BaTaSbO₆ (space group Fdd2) / ML-r2SCAN / stiffness coefficient c11 213 GPa
La₈Co₃Ni₄Pd (space group P31m) / ML-r2SCAN / CIELAB lightness L* 79.9
a-Si₀.₈₂La₀.₀₉Y₀.₀₉OxNy (N/(N+O) = 0.32) / ML-r2SCAN with HSE06's shift (remark: a learned potential made the glass; this method failed a lab check) / n(633 nm) 1.765
Sr3Ir2H12 (space group P-3m1) / ML-r2SCAN + SOC / spin-splitting strength α in the conduction band 0.0000 eV Å
Ti₁₄Ir₃Pt₄Rh (space group Pc) / ML-r2SCAN / localized surface plasmon resonance quality factor −ε_1/ε_2 at 633 nm 0.02
LaYS₃ (lanthanum yttrium sulfide) (space group R3̄m) / ML-r2SCAN / mean energy of the longitudinal polar phonons 35.4 meV
Rb₄Se₃I₄O₂₂ (space group P2₁) / ML-r2SCAN + SOC / valence-band spin-splitting energy 3.95 meV
Y₁₂Hf₈In₈Sn₄RuRh₃ (space group I4/mmm) / ML-r2SCAN / reflectivity for light of wavelength 550 nm 48.1 %